ML-r²SCAN+rVV10 gives a neutral selenium monovacancy (V_Se) in FeSb2Se4 (R-3m) (Se-rich conditions) a formation energy E_f of 1.73 eV. ML-r²SCAN+rVV10 with HSE06 band edges gives interstitial Li in LiTbS2 (R-3m) (remark: further charges may be stable; 4f levels left out) a donor level (+1/0) above E_v of 2.74 eV. ML-r²SCAN+rVV10 with HSE06 band edges predicts that orthorhombic La4O4Se3(110) covered by cubic Ni(111) (remark: this method failed a lab check) has a Schottky barrier to the conduction band of 0.76 eV. ML-r²SCAN+rVV10 gives melt-quenched amorphous Si0.83Mg0.17O1.83 (remark: a learned potential made the glass) a formation energy per atom of -2.96 eV atom⁻¹. ML-DFT-r2SCAN gives melt-quenched amorphous Al0.66Te0.28Y0.06O1.64 (remark: a learned potential made the glass) a predicted bandgap with tail states of 3.15 eV. ML-r²SCAN+rVV10 gives the rhombohedral PtCoO2(01-12)/hexagonal ZrTe(10-10) interface, lattice match 2 (remark: this method failed a lab check) a work of interfacial separation of 0.90 J/m². ML-r²SCAN+rVV10 predicts that a neutral Te vacancy in Ag2MnGeTe4 (I212121) (Te-rich) has a formation energy E_f of 1.68 eV. ML-r²SCAN+rVV10 gives Cs2Mo2O7 (cesium molybdenum oxide) (C2/m) a predicted band gap E_g of 4.26 eV. ML-DFT-HSE06 predicts that Ca vacancy in Ca3TiO5 (P1) (remark: further charges may be stable) has a donor level (+1/0) above E_v of 0.98 eV. ML-r²SCAN+U gives Bi2Sb3Te5 (Pm) a predicted band gap E_g of 0.00 eV. ML-HSE06 with spin–orbit coupling predicts that AlAs/In0.3125Ga0.6875P on In0.5Ga0.5As(001) (remark: this method failed a lab check) has a conduction band discontinuity ΔE_c (positive if higher in In0.3125Ga0.6875P) of -0.07 eV. ML-r²SCAN with HSE06 band edges gives a nitrogen-on-oxygen substitution (N_O) in CaZrO3 (calcium zirconium oxide) (Pnma) (remark: further charges may be stable) an acceptor level (0/−1) above E_v of 2.18 eV.